P4mm BaTiO3(100) on P-31m SrSb2O6(10-12) was studied in ML-r2SCAN+rVV10 (remark: this method failed a lab check), where its work of separation equals 1.51 J/m².

a hexagonal Ti(10-10)/layered hexagonal MgMoN2(10-12) junction was studied in ML-r2SCAN+rVV10 (remark: this method failed a lab check), where its work of separation equals 4.38 J/m².

Within ML-r2SCAN+rVV10, a rhombohedral ZnPtF6(01-12)/4H SiC(11-20) junction (remark: this method failed a lab check) is found to have a work of separation of 2.34 J/m².

Within ML-r2SCAN+rVV10, Fm-3m CaF2(110) on P3121 Te(10-10) (remark: this method failed a lab check) is found to have a work of separation of 0.28 J/m².